{"compound": "Si/a-Hf₂Er₂O₇ interface", "method": "ML-r2SCAN with hybrid band edges", "remark": "a learned potential made the glass; this method failed a lab check; 4f levels left out", "conduction band discontinuity (insulator relative to the semiconductor) [eV]": 1.65}
{"compound": "amorphous Hf0.6Ga0.4Se1.54N0.17 on GaN", "method": "ML-r2SCAN with hybrid band edges", "remark": "a learned potential made the glass; this method failed a lab check", "conduction band discontinuity (insulator relative to the semiconductor) [eV]": 0.98}